{"formula": "NiBe2N2", "sg": "P-3m1", "xc": "ML-DFT (r2SCAN)", "shear modulus μ [GPa]": 159}